Estimates, from a fitted model

# ML-estimated melting point [K]; ML-estimated bulk modulus [gigapascals]; ML-estimated Debye temperature [kelvins]; ML-estimated coefficient of linear thermal expansion [10⁻⁶ K⁻¹]; ML-estimated formation enthalpy [eV atom⁻¹]
K3Gd4Er3Te12 | 1527 29.9 163 15.6 -1.56
K2H14Ge3 | 386 10.3 258 33.8 0.00
La2Sn | 1815 48.1 198 11.7 -0.72
NaIn3Ga2Te2 | 669 29.9 150 19.9 -0.36
Sr4SiP4 | 1716 49.8 306 13.1 -1.16
BaTiSn3S6 | 1097 36.3 238 15.1 -1.08
NaIr2 | 1688 172 261 11.1 0.01
Na2Ru3SBr15 | 501 12.1 128 30.4 -0.64
WSn2 | 1546 127 297 11.2 0.10
Hf2In2S7 | 1428 44.0 234 9.4 -1.29